ML estimates for real and hypothetical materials (not first-principles results)

With ML-r2SCAN meta-GGA, we obtain for RbCuYF6 (Amm2) a shear modulus of 24.0 GPa.
Calculations on dipotassium hexafluorostannate (P2_1/c) with ML-r2SCAN+rVV10 yield a bulk modulus of 25.4 GPa.
Calculations on Y2WMnAl2C (Cm) with ML-r2SCAN meta-GGA yield a shear modulus of 68 GPa.
Calculations on the (011) surface of KFe2(PO4)2 (P21/c) (from the bulk band edges) with ML-r2SCAN+U yield an IP of 5.39 eV.
Calculations on Zr migration by the interstitial mechanism in ZrPdGe (F-43m) (path: the easiest) with ML-HSE06 on a learned potential's paths yield a barrier height for migration of 2.11 eV.
With ML-r2SCAN meta-GGA, we obtain for non-crystalline B20.5Ba10.1Nb8.1O61.2 (remark: a learned potential made the glass) a static k value of 10.2.
Calculations on MnClO4·3H2O (P63mc) with ML-HSE06 hybrid DFT yield an ion-clamped dielectric constant of 2.80.
Calculations on Sr2Hf3Mn3CuCl24 (Amm2) with ML-r2SCAN+rVV10 yield an estimated bandgap of 0.78 eV.
Calculations on NdGdFe4Bi2O12 (P1) (at 300 K) with ML-r2SCAN meta-GGA yield a lattice thermal conductivity κ_pure of isotopically pure material of 2.32 W/m·K.
Calculations on Zr3FeGa2 (Fmm2) with ML-r2SCAN meta-GGA yield a ΔHf of -0.45 eV/atom.
Calculations on CaCd2Zn3 (Cmmm) with ML-r2SCAN meta-GGA yield a shear modulus of 30.9 GPa.
With ML-r2SCAN+rVV10 with HSE06 band edges, we obtain for a monoclinic CoGe(110)/orthorhombic LaYO3(001) stack (remark: this method failed a lab check) a Schottky barrier height for electrons of 3.24 eV.
With ML-HSE06 + SOC, we obtain for the In0.125Ga0.875As0.625Sb0.375/AlAs interface, strained to Ge (110) (remark: this method failed a lab check) a conduction-band offset (AlAs minus In0.125Ga0.875As0.625Sb0.375) of 0.08 eV.
With ML-r2SCAN meta-GGA, we obtain for Sn and Ni on each other's sites in CaNi5SnAu (I422) (charge: 0) an energy required to interchange two atoms on nearby lattice sites of 1.13 eV.
Calculations on non-crystalline Si31.8Zr3.1O55.3N9.8 with ML-r2SCAN meta-GGA (remark: a learned potential made the glass) yield a static k value of 5.16.
Calculations on Y2Ta2Al3Ge5 (Pmm2) with ML-r2SCAN+rVV10 yield a bulk modulus of 117 GPa.